{"compound": "tetragonal AlInP2 (001) [zincblende (100)] covered by rhombohedral NaInS2 (10-14)", "method": "ML-r2SCAN+rVV10", "remark": "this method failed a lab check", "work of separation (WoS) [J m⁻²]": 0.84}
{"compound": "Fm-3m PbF2(111) on Pnma GeSe(100)", "method": "ML-r2SCAN+rVV10", "remark": "this method failed a lab check", "work of separation (WoS) [J m⁻²]": 0.35}
{"compound": "monoclinic Hf2Te (100) covered by orthorhombic Cu3Sn (001)", "method": "ML-r2SCAN+rVV10", "remark": "this method failed a lab check", "work of separation (WoS) [J m⁻²]": 1.61}
{"compound": "H-phase Ti2AlN (0001) covered by cubic Ni3Ge (111)", "method": "ML-r2SCAN+rVV10", "remark": "this method failed a lab check", "work of separation (WoS) [J m⁻²]": 5.10}